Output of a DFT surrogate for possibly hypothetical materials

We ran ML-DFT (r2SCAN) on amorphous Fe53B21Co26 (remark: a learned potential made the glass) and found that its bond length (mean) is 2.45 Å.
When a-SnSiON (20.4 at.% Sn, 17.4 at.% Si, 35.5 at.% O and 26.7 at.% N) is calculated with ML-r²SCAN+rVV10 (remark: a learned potential made the glass), the bond length (mean) is 2.02 Å.
When a-Si-Te (48 at.% Te, balance Si) is calculated with ML-r²SCAN+rVV10 (remark: a learned potential made the glass), the bond length (mean) is 2.48 Å.
When a-Si-Hf (28 at.% Hf, balance Si, 2.456 g/cm3) is calculated with ML-r²SCAN+rVV10 (remark: a learned potential made the glass), the bond length (mean) is 2.36 Å.
When amorphous indium tin silicon germanium oxide (Sn/(In+Sn+Si+Ge) = 0.27, Si/(In+Sn+Si+Ge) = 0.14, Ge/(In+Sn+Si+Ge) = 0.14) is calculated with ML-r²SCAN+rVV10 (remark: a learned potential made the glass), the bond length (mean) is 2.03 Å.
When a-Ta-Se-Ga-Ag (13 at.% Se, 12 at.% Ga and 3 at.% Ag, balance Ta) is calculated with ML-r²SCAN+rVV10 (remark: a learned potential made the glass), the bond length (mean) is 2.89 Å.
We ran ML-r²SCAN+rVV10 on a-Te-Ta-Ge (13 at.% Ta and 10 at.% Ge, balance Te) (remark: a learned potential made the glass) and found that its bond length (mean) is 2.73 Å.
We ran ML-r²SCAN+rVV10 on a-AlSiON (27.3 at.% Al, 13.4 at.% Si, 42.1 at.% O and 17.2 at.% N) (remark: a learned potential made the glass) and found that its bond length (mean) is 1.79 Å.